Rough figures, taken from calculations and perturbed at random.

The approximate HSE value of the complex binding energy (neutral pair from neutral constituents, positive means attraction) for the complex formed by a S substitutional and a N substitutional in α-germanium is about 1.5 eV.
The approximate r²SCAN+rVV10 with HSE06 band edges hole barrier from the bottom layer into the top layer for monolayer HfSe2 stacked on monolayer ZrS2 (remark: this method failed a lab check: barrier for holes) is about -1.59 eV.
For a system consisting of the complex formed by an interstitial F atom and substitutional Ga on the Si site in zinc-blende Si0.5Ge0.5 (F-43m, ordered mixed crystal) (remark: Ga_Si–F_i(0) can rearrange into a lower defect; Ga_Si–F_i can rearrange into a lower defect), the approximate HSE charge-state transition level (2-/0) referenced to the VBM is about 0.4 eV.
For Sn_Al or Sn_Ga at the AlN/GaN(0001) interface (2.85×10¹⁴ atoms/cm²), approximate HSE gives the ΔE (substituting for Ga in bulk GaN, relative to the main interface site) as -0.15 eV.
Based on approximate HSE06 + spin-orbit coupling, the hole barrier from the first layer into the second layer for a ZnTe0.5625S0.4375/AlAs0.3125P0.5625Sb0.125 heterostructure, coherently strained to (110)-oriented Ge is estimated at about 0.0 eV.
For the complex formed by substitutional Ga on the Cd site and substitutional Ga on the Cd site in zinc-blende cadmium telluride, the complex binding energy (neutral pair from neutral constituents, positive means attraction) at the approximate HSE level of theory is about 0.61 eV.
As for the complex formed by substitutional Mg on the Ti site and substitutional Mg on the Ti site in tetragonal STO (remark: sensitive to the host's soft mode; the perfect host can distort, which the reference lacks; the host may rearrange around Mg_Ti–Mg_Ti(-2)), the metastable charge-state transition level (3-/2-) referenced to the VBM with approximate r²SCAN comes out at -0.16 eV.
For the complex formed by a Ti vacancy defect and substitutional F on the O site in tetragonal STO (I4/mcm) (remark: sensitive to the host's soft mode; the perfect host can distort, which the reference lacks; F_O–v_Ti can rearrange into a lower defect), the approximate r²SCAN lowest total energy found for defects 4.38 Å apart minus that of the nearest pair in the -3 charge state is 0.61 eV.
The short answer is that the approximate r²SCAN+rVV10 with HSE06 band edges hole barrier from the bottom layer into the top layer for monolayer CdI2 stacked on monolayer Bi2Te2S (remark: this method failed a lab check: barrier for holes) is 1.2 eV.
For the complex formed by a Ga vacancy defect and substitutional C on the Ga site in wurtzite gallium nitride (P63mc), the complex binding energy (neutral pair from neutral constituents, positive means attraction) expected from approximate HSE is about 3.25 eV.
Applied to the complex formed by an interstitial H atom and a Ti vacancy defect in rutile titanium dioxide (P42/mnm) (remark: sensitive to the host's soft mode; the host may rearrange around v_Ti–H_i(0)), approximate r²SCAN gives the metastable charge-state transition level (-/0) referenced to the VBM as 0.33 eV.
Checked the approximate HSE complex binding energy ((Si_C-Ti_Si)^3+ formed from Si_C^+ + Ti_Si^0 + 2 h⁺, positive means attraction) for the complex formed by substitutional Ti on the Si site and a Si-on-C antisite in 4H-silicon carbide and got about 1.48 eV.
If you need the electron barrier from the first layer into the second layer for Ca0.5Pb0.5GeO3/CaHfO3 on LaGaO3(001) (remark: this method failed a lab check: barrier for electrons), approximate dielectric-dependent hybrid + spin-orbit coupling gives about 3.65 eV.
For reference, the approximate r²SCAN segregation energy from bulk InP for Ga in place of Al or In at the interface of In0.5Al0.5As on InP(001) (0.72×10¹⁴ per cm²) is about 0.0 eV.
We report the approximate r²SCAN barrier to migration in the [1 0 1] direction for interstitial vanadium diffusion in monoclinic hafnia (P21/c, q = +2, unpaired electrons: 3) as 2.74 eV.
In approximate r²SCAN (VASP, on a learned potential's structure, cutoff ev: 450, mesh ang: 32, semicore: True), the average segregation energy per defect associated with the O-segregated Σ13(510) molybdenum grain boundary (interstitial position 1) is -2.1 eV.
